Values estimated by a neural network for known or invented materials (not simulated directly).

AlGa18BRh12O48 (R-3m) by ML-DD-r2SCANH with spin-orbit coupling => estimated band gap 3.66 eV
BaCr2(Nb2O7)2 (C2/c) by ML-r2SCAN+U (remark: without LO-TO splitting) => maximum zone-center phonon frequency (no LO-TO splitting) 898 1/cm
Ca8Pd2Sb (C2/m) by ML-r2SCAN => K_0 29.4 GPa
amorphous Si75Bi25 oxide by ML-r2SCAN+rVV10 (remark: a learned potential made the glass) => ΔE_f -2.62 eV per atom